A fitted model's guesses for possibly hypothetical materials:

monolayer ZrNCl on 1T-TaSe2 by ML-r2SCAN+rVV10 → unrelaxed work of adhesion 0.24 J/m²
WSi$_{2}$N$_{4}$ monolayer/Td-MoTe$_{2}$ interface by ML-r2SCAN+rVV10 with HSE06 band edges (remark: this method failed a lab check) → electron Schottky barrier 1.68 eV